Read every value below as a machine-learned estimate of what the stated method would give, not as a calculation or measurement. Some random noise has been added.

For Pd(001) in contact with tugarinovite-type MoO2(100) across an interface containing an amount of F equivalent to 0.65 ML (remark: not checked against measurements), surrogate r2SCAN gives the relaxed work of separation (cost per unit area of detaching the film, with the impurity on the more favourable face) as 0.6 J/m².
The surrogate HSE06 functional places the binding energy (cost of moving the two defects far apart, all species neutral) for an interstitial O atom next to substitutional Co in silicon at 0.32 eV.
For the interfacial work of separation for Au(111) on rhombohedral trifluoride-type AlF3(01-12) with H at an areal density of 13.9 nm^-2 between them (remark: this method failed a lab check: a work of adhesion's change between two substrates), the surrogate r2SCAN+rVV10 value is 0.4 J/m2.
The predicted pair binding energy (neutral charge states, negative if unbound) for the nearest-neighbour pair of La on the Si sublattice and an interstitial Cr atom in SiGe, ordered as zinc blende (the real alloy is random), using surrogate HSE06, is 2.00 eV.
According to surrogate r2SCAN, the film-substrate work of separation (including relaxation, with the impurity remaining on the surface where it is more stable) for the Ni(111)/Hf-ended orthorhombic perovskite-type SrHfO3(010) boundary decorated with 4.0e14 N atoms per square centimetre (remark: not checked against measurements) equals 0.85 J/m2.
The surrogate HSE06 pairwise binding energy for one Ru atom in an interstitial position and a monovacancy on neighbouring sites in germanium (remark: all defects neutral) is 2.94 eV.
The surrogate r2SCAN value of the relaxed separation work (lower of the values for leaving the impurity on the film or on the substrate) for Sn(100) deposited over N at a dose of 3.3e14 cm^-2 on Mo-ended CuAl2-type Mo2B(001) (remark: not checked against measurements) is 1.78 J/m².
If you need the neutral complex binding energy for one Si atom in place of a host S atom and a single Re atom replacing W on neighbouring sites in WS2 (P63/mmc), surrogate HSE06 gives 0.9 eV.
